Estimates for ideal, clean interfaces

formula, method, remark, ideal work of separation (W_sep) [J/m²]
R-3c LaAlO3(10-14) on C2/c NdB3O6(10-1), surrogate r2SCAN+rVV10, -, 1.18
hexagonal Sc5Ge3(0001) with a D03 Fe3Al(100) overlayer, surrogate r2SCAN+rVV10, -, 3.03
Cmcm YGe(001) on Fm-3m Co(110), surrogate r2SCAN+rVV10, -, 2.63
Pm-3m NbIr3(100) on P4/nmm LaCuOS(101), surrogate r2SCAN+rVV10, this method failed a lab check: work of separation, 2.39
P-3m1 NiTe2(0001) on Cmcm SrSn(010), surrogate r2SCAN+rVV10, -, 1.03
monoclinic CuAl(10-1) with a tetragonal MoSi2(001) overlayer, surrogate r2SCAN+rVV10, -, 2.67
hexagonal Zr3Al3C5(0001) with an orthorhombic PdSi(011) overlayer, surrogate r2SCAN+rVV10, -, 2.68
cubic Nb3Pt(100) with a cubic ScS(100) overlayer, surrogate r2SCAN+rVV10, -, 2.35
hexagonal NbSi2(0001) with a fcc Co(111) overlayer, surrogate r2SCAN+rVV10, -, 4.29
rhombohedral Sb(0001) with a MAX-phase Zr2InN(0001) overlayer, surrogate r2SCAN+rVV10, -, 2
α-MoB(001) with a β-Mn-type Mo3Al2C(100) overlayer, surrogate r2SCAN+rVV10, -, 4.29
P-3m1 SrMg2Bi2(0001) on P4/nmm AgLaOS(102), surrogate r2SCAN+rVV10, -, 1.04
Fd-3m ZrW2(110) on I4mm BaSrTi2O6(100) [perovskite (110)], surrogate r2SCAN+rVV10, this method failed a lab check: work of separation, 2.71
hexagonal BN(0001) with a rhombohedral Bi4Se3(0001) overlayer, surrogate r2SCAN+rVV10, this method failed a lab check: work of separation, 0.32
P3121 BiPO4(10-10) on C2/c LuNbO4(110), surrogate r2SCAN+rVV10, -, 1.15
orthorhombic TiGe2(010) with a fluorite-type PtIn2(110) overlayer, surrogate r2SCAN+rVV10, -, 1.84
rhombohedral Ni3C(11-23) with a hexagonal Nb3Te4(10-10) overlayer, surrogate r2SCAN+rVV10, -, 1.97
orthorhombic Nb5B6(010) with a hexagonal Tb(10-11) overlayer, surrogate r2SCAN+rVV10, -, 3.55
cubic GaAs(111)B with a D03 Fe3Si(111) overlayer, surrogate r2SCAN+rVV10, this method failed a lab check: work of separation, 2.6
InSe(0001) (P-6m2) with a tetragonal Hf2Si(211) overlayer, surrogate r2SCAN+rVV10, this method failed a lab check: work of separation, 1.38
tetragonal PdHg(111) with a fcc Ac(111) overlayer, surrogate r2SCAN+rVV10, -, 2.88
P-4m2 InGaP2(100) [zincblende (110)] on P41212 SiO2(100), surrogate r2SCAN+rVV10, -, 1.66
tetragonal MgH2(100) with a fcc Pb(110) overlayer, surrogate r2SCAN+rVV10, this method failed a lab check: work of separation, 0.32
R-3m Sr3V2O8(0001) on P42/mnm ZnF2(101), surrogate r2SCAN+rVV10, -, 0.71